## amorphous Ge22Se46Ga32
ML-r²SCAN with HSE06's shift results
remark: a learned potential made the glass; this method failed a lab check
estimated optical band gap Eg from the Tauc plot: 1.14 eV

## MgMnGa2 (P4/mmm)
ML-DFT-r2SCAN results
shear modulus μ: 43.4 GPa

## (NH4)2CrO4 (C2/m)
ML-r²SCAN+rVV10 results
CBM effective mass: 5.6 m_0

## Fm-3m KF(100) on P-4m2 Si3Ge(210) [diamond structure (310)]
ML-r²SCAN+rVV10 results
remark: this method failed a lab check
interfacial work of separation: 0.46 J/m^2

## fcc Pd, dilute solid solution of iridium
ML-DFT-r2SCAN results
E_sol relative to the pure solute element: 0.46 eV

## LaAgOPo (Pcca)
ML-DFT-r2SCAN results
hole mass: 0.45 m_0

## Na2LiNi3N2O4 (I-4)
ML-r²SCAN+U results
hole mass: 3.5 m_0

## Sr6AlCr(BO3)6 (C2/m)
ML-r²SCAN+U results
remark: without LO-TO splitting
highest-frequency Γ mode without LO–TO splitting: 1379 cm-1